{"formula": "Pt9Ag17Fe", "sg": "R3m, rhombohedral", "case": "(01-12) surface plane", "xc": "ML-r2SCAN meta-GGA", "surface energy [J/m^2]": 1.30}
{"formula": "Al(Ir) alloy at 850 K", "xc": "ML-r2SCAN meta-GGA", "Gibbs free energy of grain boundary segregation [eV]": -0.62}
{"formula": "Na5Pr4Si4O16F", "sg": "I-4, tetragonal", "case": "point defect H(i), in the growth regime where the defect forms most readily", "xc": "ML-r2SCAN with HSE06 band edges", "remark": "further charges may be stable", "defect formation energy E^f for a mid-gap Fermi level [eV]": 1.05}
{"formula": "Cs4SrAsSF8", "sg": "P4/nmm, tetragonal", "case": "point defect F(i)", "xc": "ML-r2SCAN with HSE06 band edges", "remark": "further charges may be stable", "(0/-) level relative to the valence band maximum [eV]": 0.81}
{"formula": "Si0.375Ge0.5625Sn0.0625/Si0.71875Ge0.28125 on GaAs(001)", "xc": "ML-HSE06+SOC", "remark": "this method failed a lab check", "ΔEv (Si0.375Ge0.5625Sn0.0625 relative to Si0.71875Ge0.28125) [eV]": 0.24}
{"formula": "Ta2C (01-11) on Ti3AlC (100)", "xc": "ML-r2SCAN+rVV10", "remark": "this method failed a lab check", "ideal work of separation [J/m^2]": 4.26}
{"formula": "CsMgCl3", "sg": "Pm-3m, cubic", "xc": "ML-HSE06 hybrid DFT", "electronic contribution to the dielectric constant": 2.89}
{"formula": "Ir2P (110) on YScO3 (100)", "xc": "ML-r2SCAN+rVV10 with HSE06 band edges", "remark": "this method failed a lab check", "n-type Schottky barrier [eV]": 3.21}
{"formula": "Li4Ta3NbO12", "sg": "R3, rhombohedral", "case": "point defect H(i)", "xc": "ML-r2SCAN with HSE06 band edges", "remark": "further charges may be stable", "(+/0) level relative to the valence band maximum [eV]": 4.36}
{"formula": "SrCu2F8", "sg": "I422, tetragonal", "xc": "ML-r2SCAN meta-GGA", "ΔEf [eV atom⁻¹]": -2.31}
{"formula": "PbZr0.25Ti0.75O3/SrGeO3 on PbZr0.25Ti0.75O3(001)", "xc": "an ML model of a dielectric-dependent hybrid+SOC", "remark": "this method failed a lab check", "ΔEc (SrGeO3 relative to PbZr0.25Ti0.75O3) [eV]": -1.37}
{"formula": "t-ZrO2 (101) on K3P (0001)", "xc": "ML-r2SCAN+rVV10", "remark": "this method failed a lab check", "ideal work of separation [J/m^2]": 0.37}